Rough figures, taken from calculations and perturbed at random.

Within the approximate r²SCAN (Ansatz, on VASP's structure) approximation, the ΔΦBn for In substituting for Si on the film side of the interface between Si and amorphous Ti0.50Si0.50 (sample 15, site 4, coordinated by 6 Ti and 2 Si) takes the value about -0.18 eV.
Modelling the Ga-for-Si substitution at plane 2, site 2 (4-fold coordinated by Si) in a-Ti0.33Si0.67-on-Si contact sample 4 with approximate r²SCAN (VASP, unrelaxed, k points: 4), one finds that the ΔΦBn is about 0.51 eV.
Density functional theory with approximate r²SCAN (VASP, unrelaxed, k points: 4, spin orbit: False) puts the ΔΦBn for the In-for-Si substitution at plane 3, site 1 (4-fold coordinated by Si) in a-Ti0.50Si0.50-on-Si contact sample 11 at about 0.38 eV.
This section concerns Se_Si in the film at the a-Ti0.50Si0.50/Si interface (wide sample 5, site 14, coordination: 5 Ti, 3 Si), whose ΔΦBn in approximate r²SCAN (VASP, relaxed, force limit: 0.01) is about -0.17 eV.
With approximate r²SCAN (VASP, relaxed), the ΔΦBn for Ga for Si in plane 5 (site 1, with 4 Si as neighbours) at a contact of amorphous Ti0.50Si0.50 on Si, sample 2 is 0.72 eV.
Estimated ΔΦBn for In-doped a-Ti0.62(Si,Ge)0.38/Si0.5Ge0.5 contact sample 1 (dopant on Si site 1, plane 3, coordination: 2 Ge + 2 Si) (approximate r²SCAN (VASP, relaxed)): 0.41 eV.
Within approximate r²SCAN (VASP, relaxed, k points: 4), the ΔΦBn for the B-for-Si substitution at plane 5, site 1 (4-fold coordinated by Si) in a-Ti0.50Si0.50-on-Si contact sample 5 comes to about 0.7 eV.
Method: approximate r²SCAN (Ansatz, on VASP's structure, spin orbit: False); property: ΔΦBn; structure: Sb for Si in plane 5 (site 1, with 4 Si as neighbours) at a contact of amorphous Pt0.50Si0.50 on Si, sample 1; value: -1.14 eV.
For the P-for-Ge substitution at plane 3, site 1 (4-fold coordinated by Ge) in a-Ni0.50Ge0.50-on-Ge contact sample 3, the approximate HSE06 with spin–orbit coupling ΔΦBn is -0.6 eV.
[approximate HSE06 with spin–orbit coupling] The ΔΦBn for a-Ti0.50(Si,Ge)0.50/Si0.5Ge0.5 interface model 3 with B_Ge in plane 4 (site 3, first shell of 3 Ge and 1 Si) is 0.7 eV.
At the approximate r²SCAN (Ansatz, on VASP's structure) level, the ΔΦBn for the phosphorus impurity replacing the silicon atom at site 1 (surrounded by 4 Si) in atomic layer 3 of sample 23 of an amorphous Ti0.50(Si,Ge)0.50 contact to Si0.5Ge0.5 is about -0.70 eV.
